These notes report only estimates from a machine-learned model of what the named methods would give, not calculations or measurements. Some random noise has been added.

The neutral-interstitial binding energy for diamond cubic Si (Fd-3m) containing a single chromium interstitial attached to a dopant-vacancy complex of composition Sb4V, according to ML-HSE06, is 1.54 eV.
The binding energy of the complex for neutral defects (isolated defects minus complex) that ML-HSE06 assigns to Re_Ge–Hf_i in zincblende Si0.5Ge0.5 (#216, atomically ordered alloy) is about 2.1 eV.
In ML-HSE06, the total binding energy (fully separated minus clustered, neutral charge states throughout) associated with a dopant-vacancy complex of composition SeP3V in diamond-cubic germanium is 6.5 eV.
What does ML-HSE06 give for the binding energy E_b (neutral pair from neutral constituents, positive = bound) of the Cd_Si-Ru_Ge complex in zinc-blende SiGe (chemically ordered alloy)? about 0.75 eV.
If ML-HSE06 is used for Be on Ge's site next to W on Ge's site in zinc-blende SiGe (F-43m, an ordered alloy), the resulting pair binding energy for neutral pair from neutral constituents (positive = bound) is 0.3 eV.
The short answer is that the ML-HSE06 trapping energy (energy released when the neutral cluster binds one more neutral interstitial) for an extra platinum atom between lattice sites attached to a vacancy with one S on neighbouring lattice sites in diamond-cubic Ge is 3.30 eV.
When a Br–Zn defect pair (BrGe–ZnGe) in Ge is treated with ML-HSE06, the binding energy of the complex (neutral pair from neutral constituents, energy cost of separating the pair) is 2.2 eV.
The ML-HSE06 value of the binding energy of the complex (neutral pair from neutral constituents, positive means attraction) for C on Ge's site next to Na on Ge's site in diamond-cubic Ge (Fd-3m) is 1.08 eV.
We report the ML-HSE06 complex binding energy (positive = bound) for neutral pair from neutral constituents for the complex formed by Ni at an interstitial site and substitutional Ru in Si-I as 1.5 eV.
For the binding energy of the complex (positive means attraction) for neutral pair from neutral constituents of In on Ge's site next to Nb on Ge's site in diamond-cubic Ge (Fd-3m), ML-HSE06 yields about 0.41 eV.
The ML-HSE06 functional places the E_bind (neutral defects, positive means attraction) for the complex formed by the Cu interstitial and Zn replacing Si (Cu_i–Zn_Si) in zinc-blende SiGe (ordered alloy structure) at 1.4 eV.
In the case of interstitial silver trapped by a dopant-vacancy complex of composition Mg2V in diamond-cubic Ge (Fd-3m) (remark: all defects neutral), the interstitial trapping energy from ML-HSE06 is 2.3 eV.
